{"compound": "trigonal PbNa2S2", "space_group": "P-3, trigonal", "system": "temperature: 300 K", "method": "ML-r2SCAN", "isotope-pure lattice thermal conductivity (LTC) [W/m·K]": 1.02}
{"compound": "triclinic NpSc2K3S6", "space_group": "P-1, triclinic", "system": "temperature: 300 K", "method": "ML-r2SCAN", "isotope-pure lattice thermal conductivity (LTC) [W/m·K]": 2.67}
{"compound": "monoclinic UPb2TeO8", "space_group": "P21/c, monoclinic", "system": "temperature: 300 K", "method": "ML-r2SCAN", "isotope-pure lattice thermal conductivity (LTC) [W/m·K]": 2.26}
{"compound": "hexagonal MgLa4Si3O13", "space_group": "P63, hexagonal", "system": "temperature: 300 K", "method": "ML-r²SCAN+U", "isotope-pure lattice thermal conductivity (LTC) [W/m·K]": 1.58}
{"compound": "orthorhombic MnNa2S2", "space_group": "Cmc21, orthorhombic", "system": "temperature: 300 K", "method": "ML-r2SCAN", "isotope-pure lattice thermal conductivity (LTC) [W/m·K]": 1.80}
{"compound": "monoclinic TcMoLaBaO6", "space_group": "Pc, monoclinic", "system": "temperature: 300 K", "method": "ML-r²SCAN+rVV10", "isotope-pure lattice thermal conductivity (LTC) [W/m·K]": 4.6}
{"compound": "orthorhombic PdCoY2O6", "space_group": "Pmmn, orthorhombic", "system": "temperature: 300 K", "method": "ML-r²SCAN+U", "isotope-pure lattice thermal conductivity (LTC) [W/m·K]": 6.2}
{"compound": "orthorhombic CdSb2", "space_group": "Pna21, orthorhombic", "method": "ML-r²SCAN+rVV10", "directionally averaged lattice thermal conductivity κ_l at room temperature for a monoisotopic composition (Peierls–Boltzmann equation, r2SCAN) [W/m·K]": 3.14}
{"compound": "Li2AgAs", "space_group": "Cmcm", "system": "temperature: 300", "method": "ML-r²SCAN+rVV10", "directionally averaged lattice thermal conductivity κ_l at room temperature for a monoisotopic composition (Peierls–Boltzmann equation, r2SCAN) [W/m·K]": 2.27}
{"compound": "orthorhombic TiCd2O4", "space_group": "Fddd, orthorhombic", "system": "temperature: 300 K", "method": "ML-r2SCAN", "isotope-pure lattice thermal conductivity (LTC) [W/m·K]": 3.3}
{"compound": "monoclinic ScInGe2O7", "space_group": "C2, monoclinic", "system": "temperature: 300 K", "method": "ML-r2SCAN", "isotope-pure lattice thermal conductivity (LTC) [W/m·K]": 5.4}
{"compound": "Sr4SbPO", "space_group": "I4mm", "system": "at 300 K", "method": "ML-r²SCAN+rVV10", "isotope-pure lattice thermal conductivity (LTC) [W/m·K]": 1.77}
{"compound": "orthorhombic Ti3LiNaO7", "space_group": "Amm2, orthorhombic", "system": "temperature: 300 K", "method": "ML-r2SCAN", "isotope-pure lattice thermal conductivity (LTC) [W/m·K]": 4.0}
{"compound": "monoclinic Hf2NiN3", "space_group": "C2/m, monoclinic", "system": "temperature: 300 K", "method": "ML-r2SCAN", "isotope-pure lattice thermal conductivity (LTC) [W/m·K]": 6.7}
{"compound": "orthorhombic Rb2OSeCl4", "space_group": "Cmcm, orthorhombic", "system": "temperature: 300 K", "method": "ML-r2SCAN", "isotope-pure lattice thermal conductivity (LTC) [W/m·K]": 0.49}
{"compound": "SrCS2", "space_group": "Pm", "system": "at 300 K", "method": "ML-r2SCAN", "isotope-pure lattice thermal conductivity (LTC) [W/m·K]": 1.79}
{"compound": "Sb4OsS", "space_group": "P3121", "method": "ML-r²SCAN+rVV10", "directionally averaged lattice thermal conductivity κ_l at room temperature for a monoisotopic composition (Peierls–Boltzmann equation, r2SCAN) [W/m·K]": 8.1}
{"compound": "trigonal PtAs2O6", "space_group": "P-31m, trigonal", "system": "temperature: 300 K", "method": "ML-r2SCAN", "isotope-pure lattice thermal conductivity (LTC) [W/m·K]": 24.6}
{"compound": "tetragonal SnAl8O14", "space_group": "P42/m, tetragonal", "system": "temperature: 300 K", "method": "ML-r2SCAN", "isotope-pure lattice thermal conductivity (LTC) [W/m·K]": 19.7}
{"compound": "Gd2HgS4", "space_group": "I-42d", "method": "ML-r²SCAN+rVV10", "directionally averaged lattice thermal conductivity κ_l at room temperature for a monoisotopic composition (Peierls–Boltzmann equation, r2SCAN) [W/m·K]": 0.98}
{"compound": "CuAl(VO4)2", "space_group": "P21/m", "system": "at 300 K", "method": "ML-r²SCAN+U", "isotope-pure lattice thermal conductivity (LTC) [W/m·K]": 9.3}
{"compound": "orthorhombic Ga2SeS2", "space_group": "Imm2, orthorhombic", "system": "temperature: 300 K", "method": "ML-r2SCAN", "isotope-pure lattice thermal conductivity (LTC) [W/m·K]": 11.0}
{"compound": "monoclinic Ga7Se10", "space_group": "C2, monoclinic", "method": "ML-r²SCAN+rVV10", "directionally averaged lattice thermal conductivity κ_l at room temperature for a monoisotopic composition (Peierls–Boltzmann equation, r2SCAN) [W/m·K]": 3.4}
{"compound": "monoclinic Zn3TeSe2", "space_group": "Cc, monoclinic", "system": "temperature: 300 K", "method": "ML-r²SCAN+rVV10", "isotope-pure lattice thermal conductivity (LTC) [W/m·K]": 12.3}